Task: estimate the ML-r2SCAN+rVV10, without spin-orbit coupling, averaged at 300 K, over all directions result for MgSiSbP (space group I212121).
Answer: direction-averaged hole mass 0.42 m_0

Task: estimate the ML-DFT (r2SCAN) result for a (100)-oriented surface of Y$_{4}$ScN$_{5}$ (space group I4, tetragonal).
Answer: adsorption energy E$_{ads}$ of N at the r2SCAN level 0.48 eV